Surrogate-model predictions

## θ-Al2O3 [#12], interstitial copper (Cu_{i}) diffusion, 2+ charge state
ML-estimated DFT (r2SCAN) results
migration barrier: 0.26 eV

## orthorhombic Si2N2O [#36], (P_{N} + W_{Si}) complex
estimated hybrid DFT (HSE06) results
binding energy (positive if they attract) (P_N(0) + W_Si(+1) → P_N–W_Si(+1)): 0.72 eV

## monoclinic HfO2 [P21/c], Nb on Hf's site next to O on Hf's site
estimated hybrid DFT (HSE06) results
remark: shallow levels aren't counted
transition level below conduction band (+3/+2): 4.91 eV

## c-In2O3, (Ga_{O} + N_{O}) complex
ML-estimated hybrid DFT (HSE06) results
binding energy (positive if they attract) (Ga_O(+3) + N_O(+1) → Ga_O–N_O(+4)): 2.27 eV

## zinc-blende SiC, (K_{C} + Li_{C}) complex
surrogate hybrid DFT (HSE06) results
binding energy (positive if they attract) (between neutral defects): 2.74 eV

## monoclinic ZrO2 [#14], (W_{Zr} + H_{i}) complex
ML-estimated hybrid DFT (HSE06) results
remark: shallow levels aren't counted
transition level above valence band (0/-1): 4.4 eV

## GaN, (Li_{i} + N_{i}) complex
surrogate hybrid DFT (HSE06) results
binding energy (positive if they attract) (between neutral defects): 2 eV

## zinc-blende BAs [#216], hafnium–vacancy pair moving on the boron sublattice, 2- charge state
ML-predicted DFT (r2SCAN) results
migration barrier: 3.67 eV

## wurtzite BeO [#186], interstitial sulfur (S_{i}) diffusion, neutral charge state
ML-estimated DFT (r2SCAN) results
migration barrier: 1.47 eV

## 2H-WSe2 [#194], (Ba_{W} + Mo_{W}) complex
ML-hybrid DFT (HSE06) results
binding energy (positive if they attract) (Ba_W(-1) + Mo_W(0) → Ba_W–Mo_W(-1)): 0.05 eV

## α-quartz SiO2 [#154], (As_{Si} + Sr_{Si}) complex
ML-hybrid DFT (HSE06) results
remark: shallow levels aren't counted
transition level below conduction band (+1/0): 6.11 eV

## ZnO, (Be_{Zn} + F_{i}) complex
estimated hybrid DFT (HSE06) results
binding energy (positive if they attract) (Be_Zn(0) + F_i(+1) → Be_Zn–F_i(+1)): 0.76 eV